# Neural-network predictions for possibly hypothetical materials (not calculations)

ML-r²SCAN+rVV10 run on TiAl(101) on top of ZnTiO3(0001) (remark: this method failed a lab check) finished: work of separation = 1.8 J/m²
ML-r²SCAN+rVV10 run on TiAl(101) on MgGa2O4(001) (spinel structure) (remark: this method failed a lab check) finished: work of separation = 1.3 J/m²
ML-r²SCAN+rVV10 run on Ag(111) on top of Ti-ended Ti2SC(0001) (remark: this method failed a lab check) finished: work of separation = 3.3 J/m²
ML-r²SCAN+rVV10 run on Pd(001) on top of B-ended HfB2(0001) (remark: this method failed a lab check) finished: work of separation = 4.8 J/m²
ML-r²SCAN+rVV10 run on K(110) on top of quartz-type SiO2(0001) (remark: this method failed a lab check) finished: work of separation = 0.2 J/m²
ML-r²SCAN+rVV10 run on TiAl(101) on Li2O(110) (antifluorite structure) (remark: this method failed a lab check) finished: work of separation = 1.4 J/m²
ML-r²SCAN+rVV10 run on Ir(001) on top of HfSiO4(101) (remark: this method failed a lab check) finished: work of separation = 1.8 J/m²
ML-r²SCAN+rVV10 run on TiAl(101) on top of TiC(001) (remark: this method failed a lab check) finished: work of separation = 3.0 J/m²
ML-r²SCAN+rVV10 run on TiN(001) on top of Si-ended Ti3SiC2(0001) (remark: this method failed a lab check) finished: work of separation = 1.8 J/m²
ML-r²SCAN+rVV10 run on K(110) on NiGe(011) (MnP structure) (remark: this method failed a lab check) finished: work of separation = 1.2 J/m²
ML-r²SCAN+rVV10 run on Cu(111) on top of LiCl(001) (remark: this method failed a lab check) finished: work of separation = 0.4 J/m²
ML-r²SCAN+rVV10 run on Pt(111) on top of ZrN(110) (remark: this method failed a lab check) finished: work of separation = 4.2 J/m²
ML-r²SCAN+rVV10 run on Pt3Sn(111) on top of KMgF3(110) (remark: this method failed a lab check) finished: work of separation = 0.5 J/m²
ML-r²SCAN+rVV10 run on Os(0001) on top of Li2O(111) (remark: this method failed a lab check) finished: work of separation = 0.7 J/m²
ML-r²SCAN+rVV10 run on Cd(0001) on top of PtCoO2(11−20) (remark: this method failed a lab check) finished: work of separation = 1.7 J/m²
ML-r²SCAN+rVV10 run on Ru(0001) on LaScO3(010) (orthorhombic perovskite structure) (remark: this method failed a lab check) finished: work of separation = 1.5 J/m²
ML-r²SCAN+rVV10 run on CuAu(101) on top of NaTaO3(001) (remark: this method failed a lab check) finished: work of separation = 0.7 J/m²
ML-r²SCAN+rVV10 run on Co(0001) on top of Si-ended Mo3Si(110) (remark: this method failed a lab check) finished: work of separation = 3.9 J/m²
ML-r²SCAN+rVV10 run on Li(110) on top of ZnO(10−10) (remark: this method failed a lab check) finished: work of separation = 1.8 J/m²
ML-r²SCAN+rVV10 run on Ni(111) on top of MoSi2(110) (remark: this method failed a lab check) finished: work of separation = 4.5 J/m²
ML-r²SCAN+rVV10 run on Pd(001) on top of C-ended MoC(0001) (remark: this method failed a lab check) finished: work of separation = 5.1 J/m²
ML-r²SCAN+rVV10 run on Cr(110) on top of LaOCl(001) (remark: this method failed a lab check) finished: work of separation = 0.7 J/m²
ML-r²SCAN+rVV10 run on Co(0001) on top of MoC(10−11) (remark: this method failed a lab check) finished: work of separation = 3.9 J/m²
ML-r²SCAN+rVV10 run on Cu(001) on top of HfGeO4(112) (remark: this method failed a lab check) finished: work of separation = 1.7 J/m²